Values estimated by a neural network for known or invented materials (not first-principles results).

According to ML-r2SCAN with spin–orbit coupling, K4Ca3TbH13 (space group C2) has a k-linear conduction-band spin-splitting coefficient of 0.0906 eV Å. According to ML-r2SCAN with spin–orbit coupling, trigonal Sr2BeAsP (space group P312) has a k-linear conduction-band spin-splitting coefficient of 0.0746 eV Å. According to ML-r2SCAN with spin–orbit coupling, monoclinic C10H18MgN4O8 (space group C2/m) has a k-linear conduction-band spin-splitting coefficient of 0.0000 eV Å. According to ML-r2SCAN with spin–orbit coupling, monoclinic Ba3Se4I2 (space group C2/c) has a k-linear conduction-band spin-splitting coefficient of 0.0000 eV Å. According to ML-r2SCAN with spin–orbit coupling, RbGaO3 (space group P21/c) has a k-linear conduction-band spin-splitting coefficient of 0.0000 eV Å. At the ML-r2SCAN with spin–orbit coupling level, monoclinic potassium barium fluoride (KBa3F7) (space group C2/m) shows a k-linear conduction-band spin-splitting coefficient of 0.0000 eV Å. According to ML-r2SCAN with spin–orbit coupling, orthorhombic InSH (space group Cmcm) has a k-linear conduction-band spin-splitting coefficient of 0.0000 eV Å. At the ML-r2SCAN with spin–orbit coupling level, hexagonal In2(AsF4)F (space group P-62c) shows a k-linear conduction-band spin-splitting coefficient of 0.0272 eV Å. According to ML-r2SCAN with spin–orbit coupling, triclinic C18H36Hf8O8S2 (space group P-1) has a k-linear conduction-band spin-splitting coefficient of 0.0000 eV Å. At the ML-r2SCAN with spin–orbit coupling level, RaBr2 (space group Fm-3m) shows a k-linear conduction-band spin-splitting coefficient of 0.0000 eV Å. According to ML-r2SCAN with spin–orbit coupling, Fr2KIrCl6 (space group Fm-3m) has a k-linear conduction-band spin-splitting coefficient of 0.0000 eV Å. At the ML-r2SCAN with spin–orbit coupling level, monoclinic rubidium cesium silver bromide (RbCsAgBr3) (space group P21/m) shows a k-linear conduction-band spin-splitting coefficient of 0.0000 eV Å.